Estimates, from a fitted model

# ML-estimated coefficient of thermal conductivity [W/(m K)]; ML-estimated enthalpy of formation ΔH_f [eV per atom]; ML-estimated bulk modulus [GPa]; ML-estimated highest phonon frequency [cm⁻¹]
Na9BiTe6 [I4/mcm] 0.66, -0.9, 20.9, 193
BaAl2SiS6 1.08, -1.5, 39.3, 604
Sr4Zn3Ga2Se4S6 1.02, -1.5, 52, 378
Tl3SbSe3 0.318, -0.35, 19.2, 204
ZnBi3Te5 0.87, -0.27, 36.5, 145
Pr3NbO7 0.93, -3.5, 120, 800
RhPS [P213] 21.4, -0.8, 176, 473
BiPdSCl2 0.93, -0.69, 40.7, 392
RbAg2Br3 0.239, -1.0, 14.5, 157
Sm3Al5O12 8.3, -3.6, 181, 859
Hf0.92Sn0.08Se2 3.82, -1.4, 36.5, 233
BeAl1.93Cr0.07O4 21.3, -3.4, 235, 911
CdO0.99S0.01 6.9, -1.3, 149, 306
Ba0.8Sr0.2F2 3.14, -4.2, 60, 304
CsLiLaSbF8 0.80, -3.3, 36.7, 547
Ag3SbO4 1.62, -0.8, 92, 643
CaMg5Ge3 3.54, -0.45, 53, 269
Ag3PSe4 0.328, -0.17, 40.3, 409
Cd12Sn5Ge2 20.4, -0.01, 50.0, 152
H2BrN6Cl3 1.35, 0.15, 8.5, 3031
TbAgS2 0.98, -1.5, 64, 290
La3In5O12 4.53, -2.6, 148, 642
BaCaAs2O7 1.78, -2.4, 65, 951
AgCr0.58Ge1.42S4 0.90, -0.50, 38.5, 460
Sr5Sb6Ga2 1.09, -0.9, 40.0, 199
Na9Y4H3S9 2.36, -1.6, 40.9, 758
Sr2ZnO3 2.46, -2.7, 99, 585
AgK4S3 1.32, -1.1, 21.1, 328
Zn3Si2O6 5.7, -2.4, 110, 1007
Cs5AgGe2MgO8 [C2/c] 0.66, -1.9, 40.5, 828
ScOI 4.04, -2.8, 39.8, 582
Mg0.59Sr0.41SnO3 4.12, -2.5, 160, 734